Surrogate-model predictions

At the estimated r²SCAN+rVV10 level, the InTe(100)/CoAl(110) interface shows an interface separation energy of 1.41 J/m².
At the estimated r²SCAN+rVV10 level, the interface between Au(111) and zabuyelite-structured Li2CO3(001) (remark: this method failed a lab check: a work of adhesion's change between two substrates) shows a work of interfacial separation per unit area of 0.44 J/m².